Machine-learning estimates, not calculations

Formula & Theory & Remark & Result \\
\hline
Fm-3m NaCl(100) on R-3m Bi2Te2Se(0001) & surrogate r²SCAN+rVV10 & - & interface separation energy 0.23 J/m^2 \\
cubic V (100) with a hexagonal ScB2 (11-20) overlayer & surrogate r²SCAN+rVV10 & - & interface separation energy 4.49 J/m^2 \\
cubic ScAl3 (100) with a tetragonal MoSi2 (101) overlayer & surrogate r²SCAN+rVV10 & - & interface separation energy 2.85 J/m^2 \\
cubic Sc3InN (110) with a cubic V (110) overlayer & surrogate r²SCAN+rVV10 & - & interface separation energy 2.36 J/m^2 \\
rhombohedral YOF (0001) with a monoclinic Bi2Ti4O11 (20-1) overlayer & surrogate r²SCAN+rVV10 & - & interface separation energy 0.47 J/m^2 \\
cubic SiC2N4 (110) with a cubic MgSe2 (110) overlayer & surrogate r²SCAN+rVV10 & - & interface separation energy 0.67 J/m^2 \\
orthorhombic CaTiO3 (001) with a rhombohedral NdAlO3 (11-20) overlayer & surrogate r²SCAN+rVV10 & - & interface separation energy 2.75 J/m^2 \\
tetragonal AgAlTe2 (110) with a tetragonal IrO2 (100) overlayer & surrogate r²SCAN+rVV10 & this method failed a lab check: work of separation & interface separation energy 1.63 J/m^2 \\
cubic Mo3Si (110) with a cubic LaPb3 (110) overlayer & surrogate r²SCAN+rVV10 & - & interface separation energy 2.99 J/m^2 \\
cubic KMnF3 (100) with a cubic VN (100) overlayer & surrogate r²SCAN+rVV10 & this method failed a lab check: work of separation & interface separation energy 1.92 J/m^2 \\
I4/mmm VNi3(001) on Im-3m Li(111) & surrogate r²SCAN+rVV10 & - & interface separation energy 2.48 J/m^2 \\
tetragonal Si3Ge (112) [diamond structure (110)] with an orthorhombic HfSi (110) overlayer & surrogate r²SCAN+rVV10 & this method failed a lab check: work of separation & interface separation energy 2.58 J/m^2 \\
Fm-3m Rh(111) on F-43m Li2AgSb(110) & surrogate r²SCAN+rVV10 & this method failed a lab check: work of separation & interface separation energy 2.63 J/m^2 \\
Pm-3m Ni3Si(110) on I4/mmm NbGa3(112) & surrogate r²SCAN+rVV10 & - & interface separation energy 4.05 J/m^2 \\
orthorhombic BaSiO3 (001) with a tetragonal FePt (001) overlayer & surrogate r²SCAN+rVV10 & this method failed a lab check: work of separation & interface separation energy 0.82 J/m^2 \\
cubic YNiSb (110) with a SnSe (100) [Pnma] overlayer & surrogate r²SCAN+rVV10 & - & interface separation energy 1.11 J/m^2 \\
AgMg (110)/ε-TaN-structured TaN (10−11) stack & surrogate r²SCAN+rVV10 & this method has passed no lab check, and failed one on pairs that react & work of interfacial separation per unit area 2.21 J/m^2 \\
Immm V3B4(112) on P63/mmc Mo2GaC(0001) & surrogate r²SCAN+rVV10 & - & interface separation energy 5.58 J/m^2 \\
rhombohedral Sb2Te3 (0001) with an orthorhombic IrGe (101) overlayer & surrogate r²SCAN+rVV10 & this method failed a lab check: work of separation & interface separation energy 1.14 J/m^2 \\
hexagonal CdS (0001)A with an orthorhombic PtSi (101) overlayer & surrogate r²SCAN+rVV10 & this method failed a lab check: work of separation & interface separation energy 1.12 J/m^2 \\
hexagonal Ta4AlC3 (0001) with a cubic Li (100) overlayer & surrogate r²SCAN+rVV10 & - & interface separation energy 2.1 J/m^2 \\
P63/mmc Zr2InN(0001) on P42/mnm CoGa3(111) & surrogate r²SCAN+rVV10 & - & interface separation energy 3.65 J/m^2 \\
P4/mmm MnIr(101) on I4/mmm TiH2(101) & surrogate r²SCAN+rVV10 & - & interface separation energy 3.18 J/m^2 \\
tetragonal SrMoO4 (112) with a tetragonal Pd4S (001) overlayer & surrogate r²SCAN+rVV10 & this method failed a lab check: work of separation & interface separation energy 1.04 J/m^2 \\
Fm-3m ErSb(100) on Fm-3m TaN(100) & surrogate r²SCAN+rVV10 & - & interface separation energy 1.63 J/m^2 \\
monoclinic Cu6Sn5 (001) with a cubic NdHg (100) overlayer & surrogate r²SCAN+rVV10 & - & interface separation energy 2.45 J/m^2 \\
Au (001)/SrF2 (110) stack & surrogate r²SCAN+rVV10 & this method failed a lab check: a work of adhesion's change between two substrates & work of interfacial separation per unit area 0.52 J/m^2 \\
orthorhombic Fe3Al2Si4 (010) with a hexagonal Ru (10-11) overlayer & surrogate r²SCAN+rVV10 & - & interface separation energy 4.6 J/m^2 \\
hexagonal Nb3Se4 (10-10) with a tetragonal WSi2 (101) overlayer & surrogate r²SCAN+rVV10 & - & interface separation energy 1.59 J/m^2 \\
trigonal BaZnO2 (10-10) with a hexagonal SrAg5 (10-10) overlayer & surrogate r²SCAN+rVV10 & this method failed a lab check: work of separation & interface separation energy 1.56 J/m^2 \\
tetragonal HfSiO4 (100) with a tetragonal YPO4 (100) overlayer & surrogate r²SCAN+rVV10 & - & interface separation energy 2.2 J/m^2 \\
P6/mmm YGa2(11-20) on Fd-3m Bi2Ir2O7(111) & surrogate r²SCAN+rVV10 & - & interface separation energy 2.83 J/m^2 \\